Calculated results with some random noise added

According to approximate hybrid DFT (HSE06), the O vacancy adjacent to Sc replacing Hf in polar orthorhombic hafnia (space group Pca2_1) has an Eb (Sc_Hf⁰ + V_O²⁺ ⇌ (Sc_Hf–V_O)²⁺, positive if bound) of 0.59 eV.
According to approximate hybrid DFT (HSE06), Sn replacing Zn adjacent to Si replacing Zn in wurtzite zinc oxide (space group P6_3mc) (remark: Si_Zn–Sn_Zn(+4) may not be converged) has an Eb (Fermi level at the valence band maximum, positive if bound) of -1.62 eV.
At the approximate hybrid DFT (HSE06) level, C replacing Al adjacent to C replacing Al in alpha-aluminum oxide (space group R-3c) shows an Eb (C_Al¹⁺ + C_Al¹⁺ ⇌ (C_Al–C_Al)²⁺, positive if bound) of 1.14 eV.
According to approximate hybrid DFT (HSE06), a C interstitial adjacent to Sc replacing Si in 4H-silicon carbide (space group P6_3mc) has an Eb (neutral pair from neutral constituents, positive if bound) of 2.53 eV.
According to approximate DFT (r2SCAN), migration of the Mg_Ga–V_Ga pair in wurtzite gallium nitride (space group P6_3mc) (charge state -4) (remark: The guest and the vacancy have formal charges of one sign, so they may repel, and be kept together only by the definition) has an energy barrier for migration within the (0 0 1) plane of 2.03 eV.
At the approximate hybrid DFT (HSE06) level, In replacing Zr in monoclinic zirconium dioxide (space group P2_1/c) shows an ε(1-/0) − Ev of 0.75 eV.
According to approximate DFT (r2SCAN), P migration by the interstitial mechanism in Ga2O3 (space group C2/m) (β-phase, charge +3) has an Em along [0 1 0] of 2.11 eV.